Surrogate-model predictions

Compound & Theory & Remark & Result \\
\hline
Au(111) covered by MnAs(10-10) & ML-predicted r2SCAN+rVV10 & - & work per unit area to separate the interface into two free surfaces 1.5 J/m^2 \\
C2/c CaAl4O7(110) on I41/amd LuVO4(110) & ML-predicted r2SCAN+rVV10 & - & work per unit area to separate the interface into two free surfaces 2 J/m^2 \\
NbSi2(0001) covered by monoclinic MoO2(010) & ML-predicted r2SCAN+rVV10 & - & work per unit area to separate the interface into two free surfaces 2.2 J/m^2 \\
SrSn(010) covered by NbAs2(10-1) & ML-predicted r2SCAN+rVV10 & - & work per unit area to separate the interface into two free surfaces 1.2 J/m^2 \\
RbHoS2(10-14) covered by WS2(0001) & ML-predicted r2SCAN+rVV10 & - & work per unit area to separate the interface into two free surfaces 0.3 J/m^2 \\
I4/mcm Nb5Si3(100) on Fm-3m NdTe(100) & ML-predicted r2SCAN+rVV10 & - & work per unit area to separate the interface into two free surfaces 2 J/m^2 \\
HfIr3(100) covered by Ir3Ge7(100) & ML-predicted r2SCAN+rVV10 & - & work per unit area to separate the interface into two free surfaces 4.3 J/m^2 \\
FeNi3(100) covered by α-W(110) & ML-predicted r2SCAN+rVV10 & - & work per unit area to separate the interface into two free surfaces 6.1 J/m^2 \\
P-4m2 Si3Ge(110) [diamond structure (100)] on F-43m GaAs(110) & ML-predicted r2SCAN+rVV10 & - & work per unit area to separate the interface into two free surfaces 1.4 J/m^2 \\
Pm-3m ScAl3(110) on Fm-3m VH2(111) & ML-predicted r2SCAN+rVV10 & - & work per unit area to separate the interface into two free surfaces 1.9 J/m^2 \\
PdTe2(0001) covered by Ti2InN(0001) & ML-predicted r2SCAN+rVV10 & - & work per unit area to separate the interface into two free surfaces 3.1 J/m^2 \\
tetragonal GeO2(101) covered by cubic NbN(100) & ML-predicted r2SCAN+rVV10 & this method failed a lab check: work of separation & work per unit area to separate the interface into two free surfaces 2.5 J/m^2 \\
Cu3Au(111) in contact with fluorite-type ThO2(111) & ML-predicted r2SCAN+rVV10 & this method failed a lab check: a work of adhesion's change between two substrates & reversible work per unit area to separate the interface into two free surfaces 0.9 J/m^2 \\
LaSeF(0001) covered by RuAl(100) & ML-predicted r2SCAN+rVV10 & this method failed a lab check: work of separation & work per unit area to separate the interface into two free surfaces 1.1 J/m^2 \\
LuPd(110) covered by Nb2Se(001) & ML-predicted r2SCAN+rVV10 & - & work per unit area to separate the interface into two free surfaces 1.7 J/m^2 \\
Pb(100) covered by Hf2Si(101) & ML-predicted r2SCAN+rVV10 & - & work per unit area to separate the interface into two free surfaces 2 J/m^2 \\